Machine-learning estimates for known or invented materials (not calculations).

At the ML-r²SCAN level, Sr2AuSb (Fm-3m) (temperature: 300) shows a mean κ_lat at 300 K with no phonon–isotope scattering (r2SCAN phonon BTE) of 0.92 W m-1 K-1.

According to ML-r²SCAN+rVV10, ZnHg2Cd2Te5 (zinc mercury cadmium telluride) (I-4m2, tetragonal) has a mean κ_lat at 300 K with no phonon–isotope scattering (r2SCAN phonon BTE) of 0.74 W m-1 K-1.

According to ML-r²SCAN, CuAl2O3(OH) (P-4m2) (at 300 K) has an isotopically pure lattice thermal conductivity of 16.4 W m-1 K-1.

At the ML-r²SCAN+rVV10 level, Cl1 Se1 Y1 (Pnma, orthorhombic) (evaluated at temperature T = 300 K) shows an isotopically pure lattice thermal conductivity of 2.98 W m-1 K-1.

At the ML-r²SCAN+rVV10 level, Ge1 H1 Nd1 Zn1 (P1, triclinic) shows a mean κ_lat at 300 K with no phonon–isotope scattering (r2SCAN phonon BTE) of 6.9 W m-1 K-1.

According to ML-r²SCAN, Ba1 Ge1 S2 (Pmc21, orthorhombic) has a mean κ_lat at 300 K with no phonon–isotope scattering (r2SCAN phonon BTE) of 2.08 W m-1 K-1.

According to ML-r²SCAN, PbSnTe2 (Pmc21) (at 300 K) has an isotopically pure lattice thermal conductivity of 0.80 W m-1 K-1.

According to ML-r²SCAN+U, Cd1 Cl1 O4 Re1 (C2/m, monoclinic) (evaluated at temperature T = 300 K) has an isotopically pure lattice thermal conductivity of 0.80 W m-1 K-1.

At the ML-r²SCAN level, SrBeMo3O8 (strontium beryllium molybdenum oxide) (P3m1, trigonal) (temperature: 300) shows a mean κ_lat at 300 K with no phonon–isotope scattering (r2SCAN phonon BTE) of 5.9 W m-1 K-1.

According to ML-r²SCAN+U, Fe3 La8 Mn1 O24 V4 (P21/c, monoclinic) (evaluated at temperature T = 300 K) has an isotopically pure lattice thermal conductivity of 3.17 W m-1 K-1.

At the ML-r²SCAN level, B1 C3 Ga3 Mg2 P18 (Pca21, orthorhombic) (evaluated at temperature T = 300 K) shows an isotopically pure lattice thermal conductivity of 6.6 W m-1 K-1.

At the ML-r²SCAN level, InAl2N3 (P4/mmm) shows a mean κ_lat at 300 K with no phonon–isotope scattering (r2SCAN phonon BTE) of 39 W m-1 K-1.

At the ML-r²SCAN level, Dy2O3 (P-3m1) (temperature: 300) shows a mean κ_lat at 300 K with no phonon–isotope scattering (r2SCAN phonon BTE) of 6.0 W m-1 K-1.

At the ML-r²SCAN+U level, nickel(II) molybdate (C2/m, monoclinic) (evaluated at temperature T = 300 K) shows an isotopically pure lattice thermal conductivity of 5.4 W m-1 K-1.

At the ML-r²SCAN+rVV10 level, Cu1 Ge1 La3 S7 (P63, hexagonal) (evaluated at temperature T = 300 K) shows an isotopically pure lattice thermal conductivity of 2.82 W m-1 K-1.

At the ML-r²SCAN+rVV10 level, CsCr3S3 (cesium chromium sulfide) (P63/m, hexagonal) (evaluated at temperature T = 300 K) shows an isotopically pure lattice thermal conductivity of 4.0 W m-1 K-1.